1. Sc2CdN in Pmmn: ML-r2SCAN, quasi-harmonic to first order r2SCAN-calculated average linear thermal expansivity at T = 300 K 11 ppm/K
2. orthorhombic ordered Li2CuAs0.5P0.5 in Pmn2_1: ML-r2SCAN average linear thermal expansion coefficient at 300 K 24 ppm/K
3. tetragonal VCoPt6 in P4/mmm: ML-r2SCAN average linear thermal expansion coefficient at 300 K 10 ppm/K
4. Cs3K3S2 in P21/c: ML-r2SCAN+rVV10, quasi-harmonic to first order r2SCAN-calculated average linear thermal expansivity at T = 300 K 30 ppm/K
5. orthorhombic Ti3Mn2Ga6 in Fdd2: ML-r2SCAN, quasi-harmonic to first order r2SCAN-calculated average linear thermal expansivity at T = 300 K 14 ppm/K
6. monoclinic CdZn2Te3 in Cc: ML-r2SCAN+rVV10, quasi-harmonic to first order r2SCAN-calculated average linear thermal expansivity at T = 300 K 7 ppm/K
7. Zr5Ti3Co5Bi6 in P-6c2: ML-r2SCAN+rVV10, quasi-harmonic to first order r2SCAN-calculated average linear thermal expansivity at T = 300 K 10 ppm/K
8. rhombohedral NbVBC in R-3m: ML-r2SCAN, quasi-harmonic to first order r2SCAN-calculated average linear thermal expansivity at T = 300 K 6 ppm/K
9. orthorhombic MgAl4SiP6 in Pbcn: ML-r2SCAN+rVV10 average linear thermal expansion coefficient at 300 K 4 ppm/K
10. orthorhombic Ti2Cu2B3 in Cmcm: ML-r2SCAN, quasi-harmonic to first order r2SCAN-calculated average linear thermal expansivity at T = 300 K 8 ppm/K
11. monoclinic Y2Zr3Ge4 in P2_1/c: ML-r2SCAN average linear thermal expansion coefficient at 300 K 9 ppm/K
12. monoclinic Hf4C3 in C2/c: ML-r2SCAN average linear thermal expansion coefficient at 300 K 5 ppm/K
13. orthorhombic CsLiO in Pnma: ML-r2SCAN average linear thermal expansion coefficient at 300 K 27 ppm/K
14. monoclinic ordered In0.75Al0.25Sb in Cm: ML-r2SCAN average linear thermal expansion coefficient at 300 K 6 ppm/K
15. BaY2Zn2Ga2O9 in P-4: ML-r2SCAN average linear thermal expansion coefficient at 300 K 9 ppm/K
16. monoclinic Ac3Zn2Si4 in C2/m: ML-r2SCAN+rVV10, quasi-harmonic to first order r2SCAN-calculated average linear thermal expansivity at T = 300 K 11 ppm/K